La$_2$Rh$_5$SnB$_2$ [#127] by ML-r²SCAN -> C$_{13}$ 123 GPa
ScTa3C4 [Cmmm] by ML-r²SCAN -> C$_{13}$ 159 GPa
Sr$_2$La$_7$Ga$_6$Ag [#63] by ML-r²SCAN -> C$_{13}$ 28 GPa
Dy$_3$SiSnPd$_4$Pb$_3$ [#189] by ML-r²SCAN -> C$_{13}$ 73 GPa
calcium hexafluorozirconate [#148] by ML-r2SCAN+U -> C$_{13}$ 7 GPa
TeSeF [P-1] by ML-r2SCAN+rVV10 -> C$_{13}$ 18 GPa
Sr$_3$Cu$_3$Zn$_2$ [#63] by ML-r²SCAN -> C$_{13}$ 28 GPa
Ta$_8$VZnW$_2$ [#5] by ML-r²SCAN -> C$_{13}$ 155 GPa